Crystal; Symmetry; Theory; Result
gallium arsenide GaAs3; R-3m; ML-r²SCAN; imaginary dielectric function ε2 (interband only) at 2 eV 19.4
La2Pt4Ga3As; P-4m2; ML-r²SCAN; elastic stiffness C33 161 GPa